Machine-learning estimates, not calculations

Q: What does ML-estimated r²SCAN+rVV10 give for Cmcm Zr3AlN (010) grown on F-43m GaP (110) (remark: this method failed a lab check: work of separation)?
A: The work per unit area to separate the interface into two free surfaces is 3.14 J/m2.

Task: estimate the ML-estimated r²SCAN+rVV10 result for P63/mmc Ti2AlC (0001) grown on Fd-3m HfMo2 (111).
Answer: work per unit area to separate the interface into two free surfaces 5.46 J/m2

Q: What does ML-estimated r²SCAN+rVV10 give for P4/mmm MnIr (110) grown on Pm-3m TmAu (100)?
A: The work per unit area to separate the interface into two free surfaces is 3.57 J/m2.

Task: estimate the ML-estimated r²SCAN+rVV10 result for P21/c Pd7Se2 (10-1) grown on R-3m CaCN2 (01-12) (remark: this method failed a lab check: work of separation).
Answer: work per unit area to separate the interface into two free surfaces 0.89 J/m2